Estimated by a model fitted to DFT

Task: estimate the ML-predicted r²SCAN+rVV10 result for Fm-3m Al(100) on Pnma Sr2Ge(001) (remark: this method failed a lab check: work of separation).
Answer: work of interfacial separation 1.15 J/m^2

Task: estimate the ML-predicted r²SCAN+rVV10 result for cesium auride (110) on top of lanthanum oxytelluride (103).
Answer: work of interfacial separation 0.56 J/m^2

Task: estimate the ML-predicted r²SCAN+rVV10 result for Fm-3m Rh(100) on R-3m Ba3Nb2O8(01-12) (remark: this method failed a lab check: work of separation).
Answer: work of interfacial separation 0.99 J/m^2

Q: What does ML-predicted r²SCAN+rVV10 give for a titanium aluminide (101)/SrO-terminated strontium titanate (001) (cubic perovskite type) stack (remark: this method failed a lab check: a work of adhesion's change between two substrates)?
A: The work of separation (WoS) is 0.98 J/m^2.

Q: What does ML-predicted r²SCAN+rVV10 give for monoclinic molybdenum dioxide (10-1) on top of thallium fluoride (100) (remark: this method failed a lab check: work of separation)?
A: The work of interfacial separation is 0.45 J/m^2.

Q: What does ML-predicted r²SCAN+rVV10 give for Ni3Sn4 (001) on top of PtGeSe (010) (remark: this method failed a lab check: work of separation)?
A: The work of interfacial separation is 1.35 J/m^2.

Q: What does ML-predicted r²SCAN+rVV10 give for silver (111) on top of tin selenide (100) (Pnma) (remark: this method failed a lab check: work of separation)?
A: The work of interfacial separation is 0.87 J/m^2.

Task: estimate the ML-predicted r²SCAN+rVV10 result for hafnium nitride (100) on top of dinickel boride (101).
Answer: work of interfacial separation 3.61 J/m^2

Task: estimate the ML-predicted r²SCAN+rVV10 result for ScPt (111) on top of potassium antimonide (0001) (remark: this method failed a lab check: work of separation).
Answer: work of interfacial separation 0.86 J/m^2

Q: What does ML-predicted r²SCAN+rVV10 give for niobium-germanium (100) on top of tungsten disilicide (001)?
A: The work of interfacial separation is 4.07 J/m^2.

Q: What does ML-predicted r²SCAN+rVV10 give for LaPd3 (100) on top of NbPd3 (001)?
A: The work of interfacial separation is 4.55 J/m^2.

Q: What does ML-predicted r²SCAN+rVV10 give for P21/m MoTe2(001) on Fm-3m Cu(100)?
A: The work of interfacial separation is 1.23 J/m^2.

Task: estimate the ML-predicted r²SCAN+rVV10 result for VIr3 (100) on top of hafnium dihydride (101).
Answer: work of interfacial separation 4.39 J/m^2

Q: What does ML-predicted r²SCAN+rVV10 give for Sr3SiO (010) on top of lead selenide (100)?
A: The work of interfacial separation is 1.27 J/m^2.

Task: estimate the ML-predicted r²SCAN+rVV10 result for zirconium nitride (100) on top of CaCd2As2 (0001) (remark: this method failed a lab check: work of separation).
Answer: work of interfacial separation 1.02 J/m^2

Q: What does ML-predicted r²SCAN+rVV10 give for SrSn (111) on top of HfRu (100)?
A: The work of interfacial separation is 3.19 J/m^2.

Task: estimate the ML-predicted r²SCAN+rVV10 result for Pm-3m LaPb3(110) on P42/mnm Ti2N(110).
Answer: work of interfacial separation 2.57 J/m^2

Q: What does ML-predicted r²SCAN+rVV10 give for Pm-3n V3Ge(100) on P42/mnm MoO2(100)?
A: The work of interfacial separation is 3.19 J/m^2.

Q: What does ML-predicted r²SCAN+rVV10 give for a titanium nitride (001)/nickel monosilicide (210) (MnP type) stack (remark: this method has passed no lab check, and failed one on pairs that react)?
A: The work of separation (WoS) is 1.86 J/m^2.

Q: What does ML-predicted r²SCAN+rVV10 give for FeCo (110) on top of platinum (111)?
A: The work of interfacial separation is 4.66 J/m^2.

Task: estimate the ML-predicted r²SCAN+rVV10 result for Cmcm Ca3VN3(010) on R-3c Fe2O3(0001).
Answer: work of interfacial separation 2.79 J/m^2

Q: What does ML-predicted r²SCAN+rVV10 give for Co2AlSi2 (0001) on top of nickel monoboride (010)?
A: The work of interfacial separation is 2.7 J/m^2.

Q: What does ML-predicted r²SCAN+rVV10 give for vanadium (111) on top of yttrium fluorosulfide (0001) (remark: this method failed a lab check: work of separation)?
A: The work of interfacial separation is 1.79 J/m^2.

Task: estimate the ML-predicted r²SCAN+rVV10 result for iron (100) on top of copper (110).
Answer: work of interfacial separation 3.3 J/m^2

Q: What does ML-predicted r²SCAN+rVV10 give for Pnma PdSi(011) on Fm-3m Ir(111)?
A: The work of interfacial separation is 3.76 J/m^2.

Q: What does ML-predicted r²SCAN+rVV10 give for calcium fluoride (111) on top of magnesium germanium nitride (100)?
A: The work of interfacial separation is 0.93 J/m^2.

Q: What does ML-predicted r²SCAN+rVV10 give for P6222 NbGe2(10-10) on Fm-3m ZrC(100)?
A: The work of interfacial separation is 2.36 J/m^2.

Q: What does ML-predicted r²SCAN+rVV10 give for magnesium telluride (11-20) on top of barium molybdate (112)?
A: The work of interfacial separation is 0.65 J/m^2.

Task: estimate the ML-predicted r²SCAN+rVV10 result for cesium sulfide (001) on top of calcium hydride bromide (001).
Answer: work of interfacial separation 0.19 J/m^2

Task: estimate the ML-predicted r²SCAN+rVV10 result for a rhenium (0001)/Y-terminated yttrium diboride (0001) (aluminium diboride type) stack (remark: this method has passed no lab check, and failed one on pairs that react).
Answer: work of separation (WoS) 3.38 J/m^2

Q: What does ML-predicted r²SCAN+rVV10 give for Ir(001) on Sr-ended SrVO3(001) (cubic perovskite structure) (remark: this method has passed no lab check, and failed one on pairs that react)?
A: The work of separation (WoS) is 1.6 J/m^2.

Q: What does ML-predicted r²SCAN+rVV10 give for yttrium disilicate (110) on top of Al6Ge5 (11-20)?
A: The work of interfacial separation is 1.32 J/m^2.